Estimates, from a fitted model

# ML-estimated bandgap [electron volts]; ML-estimated bulk modulus [GPa]; ML-estimated fusion temperature [kelvins]; ML-estimated Debye temperature [kelvins]
indium selenobromide 2.5 19.9 910 147
aluminum chromium nitride (Al0.21Cr0.79N) 1.4 255 2252 787
Fe3As0.1P1.9O8 3.1 98 1413 496
V0.04Pb0.96BiO2Cl 2.4 49.8 1047 192
CsGeAsS4 2.6 15.3 794 177
GeBi1.5La0.5O4 3.0 82 1362 295
Cu0.8Sb0.2AlS2 2.4 75 1299 342
As1.4In0.6S3 2.0 22.8 750 212
AlPO3 6.5 57 1083 528
AgSb(PS3)2 2.0 25.8 801 218
InBr0.8N0.2O 3.0 43.0 1156 210
cesium tin fluoride (Cs4SnF6) 5.4 19.5 814 147
Ti0.4Ge0.6O2 3.4 149 1530 635
Mg4Cr5.5Sb5.5O20F 2.5 107 1649 447
Tl2Cu2Te3O11 2.1 84 1101 305
LiEu2H2.7I0.3O 1.8 42.2 1152 305
rubidium antimonide (Rb2Sb) [No. 62] 0.66 14.9 925 136
magnesium zinc sulfide (Mg0.04Zn0.96S) 3.7 76 1806 342
scandium aluminum silver sulfide (Sc4AlAgS8) 2.2 84 1679 337
TlSb2PSe6 1.4 23.8 776 151
gadolinium silver telluride (GdAg3Te3) 0.68 43.9 1202 157
Ca0.9Sr0.1F2 11.1 81 1543 483
Rb4BaBr6 6.4 14.8 932 138
thallium tantalum telluride (Tl4Ta2Te11) 0.48 21.5 865 116